# Values estimated by a neural network

Q: What does ML-HSE06 + spin-orbit coupling give for the HgCdTe (Hg content 68.75%)–HgMgTe (Hg content 50%) heterointerface, strained to CdTe (110) (remark: this method failed a lab check)?
A: The ΔEv (first layer relative to the second layer) is 0.40 eV.

Task: estimate the ML-HSE06 + spin-orbit coupling result for the Si–Si0.0625Ge0.84375Sn0.09375 heterointerface, strained to GaAs (110) (remark: this method failed a lab check).
Answer: ΔEv (first layer relative to the second layer) -0.76 eV

Task: estimate the ML-HSE06 + spin-orbit coupling result for the InAlSb (In content 25%)–In0.5Al0.375Ga0.125As heterointerface, strained to GaSb (001) (remark: this method failed a lab check).
Answer: ΔEv (first layer relative to the second layer) 0.42 eV

Task: estimate the ML-HSE06 + spin-orbit coupling result for the ZnO–InAlN (In content 31.25%) heterointerface, strained to ZnO (0001) (remark: this method failed a lab check).
Answer: ΔEv (first layer relative to the second layer) 0.11 eV